Surrogate-model predictions

ML-r2SCAN+rVV10 gives cubic PbF2 (110) on top of cubic Gd2Sn2O7 (110) a work of separation of 0.8 J/m².
ML-r2SCAN+rVV10 predicts that cubic ZrRu (100) on top of monoclinic Ca3WO6 (010) (remark: this method failed a lab check: work of separation) has a work of separation of 2.7 J/m².
ML-r2SCAN+rVV10 gives hexagonal Dy (0001) on top of 6H SiC (10-10) (remark: this method failed a lab check: work of separation) a work of separation of 4.1 J/m².
ML-r2SCAN+rVV10 gives Fm-3m ZrN(100) on P42/mnm MgF2(100) (remark: this method failed a lab check: work of separation) a work of separation of 0.7 J/m².
ML-r2SCAN+rVV10 predicts that a TiAl (101) coating on Ta-terminated TaB2 (0001) (remark: this method has passed no lab check, and failed one on pairs that react) has a work of separation of 4.6 J/m².
ML-r2SCAN+rVV10 predicts that monoclinic Nb2Se (001) on top of rhombohedral NaRhO2 (10-14) (remark: this method failed a lab check: work of separation) has a work of separation of 1.4 J/m².
ML-r2SCAN+rVV10 gives Ta(110) on SrMoO3(110) (cubic perovskite structure) (remark: this method has passed no lab check, and failed one on pairs that react) a work of separation of 3 J/m².
ML-r2SCAN+rVV10 predicts that I4/mcm Zr2Ni(110) on P-3m1 HfS2(0001) (remark: this method failed a lab check: work of separation) has a work of separation of 2.1 J/m².
ML-r2SCAN+rVV10 gives cubic LaPd3 (100) on top of SiO2 (001) (I-42d) (remark: this method failed a lab check: work of separation) a work of separation of 2.5 J/m².
ML-r2SCAN+rVV10 gives a CoAl (110) coating on BaO-terminated BaTiO3 (001) (remark: this method failed a lab check: a work of adhesion's change between two substrates) a work of separation of 0.8 J/m².
ML-r2SCAN+rVV10 gives P6/mmm ThNi2(10-11) on P63mc CdS(10-10) (remark: this method failed a lab check: work of separation) a work of separation of 1.7 J/m².
ML-r2SCAN+rVV10 predicts that tetragonal TaMoN (001) on top of tetragonal InGaSb2 (100) [zincblende (110)] (remark: this method failed a lab check: work of separation) has a work of separation of 0.9 J/m².